Estimated by a model fitted to DFT

Task: estimate the ML-estimated r2SCAN result for migration of interstitial Ag in C [Fd-3m] (diamond-cubic, charge +2).
Answer: energy barrier for diffusion (excluding formation) 1.04 eV

Task: estimate the ML-estimated r2SCAN result for K hopping via vacancies in SiC [F-43m] (3C, on Si's site, paired with a vacancy of Si, charge +1).
Answer: long-range migration barrier 5.21 eV

Task: estimate the ML-estimated r2SCAN result for He atom at an interstitial site carrying total charge 0 in zinc-blende CdTe.
Answer: migration enthalpy 0.56 eV

Q: What does ML-r2SCAN give for Zr hopping via vacancies in GaN [P63mc] (wurtzite, on Ga's site, paired with a vacancy of Ga, charge -2)?
A: The diffusion barrier is 2.39 eV.